Every entry in this file is a machine-learned estimate of what the listed functional would return, not a calculated or measured result. Some random noise has been added.

The predicted binding energy for bixbyite In2O3 containing a single F atom replacing O and Se substituting for O as nearest neighbours (remark: all defects neutral), using ML-HSE06, is 0.16 eV.
Evaluating the dopant segregation energy for the B-on-Si substitution at the Si(001) face beneath a layer of Sr (remark: an idealized interface) with ML-r2SCAN gives about -0.6 eV.
Result for an interstitial Al atom and an extra Al atom between lattice sites side by side in silicon, ML-HSE06 level, binding energy (cost of moving the two defects far apart, all species neutral): about 0.68 eV.
System: a single Pd interstitial paired with O on a host lattice site at nearest-neighbour distance in Ge; functional: ML-HSE06; neutral binding energy (referenced to the two isolated neutral defects, positive if pairing is favoured): about 1.67 eV.
For a layer of Ir(001) on a substrate of LaAlO3(11-20) (rhombohedral perovskite structure) with Cl at a coverage of 0.94 ML sandwiched between them (remark: not checked against measurements), ML-r2SCAN gives the interfacial work of separation as 0.71 J/m².
The ML-HSE06 binding energy (drop in energy from two distant neutral defects to one neutral pair) for P at a site normally held by Si with interstitial O as its nearest neighbour in SiGe, ordered as zinc blende (the real alloy is random) is 0.5 eV.
